ML-r²SCAN+rVV10 predicts that Au6MoO12 [R-3] has a lead of parallel spins over the best other order of -6 meV per magnetic atom. ML-r²SCAN with spin–orbit coupling predicts that K4ZnAs2 [C2221] has a valence spin splitting coefficient α of 0.0778 eV Å. ML-r2SCAN gives Pd5Bi2S2 [R32] a reflectance (650 nm) of 55.3 %. ML-r2SCAN gives ZrFe6Co14BW [Pm] an elastic constant (C13) of 131 GPa.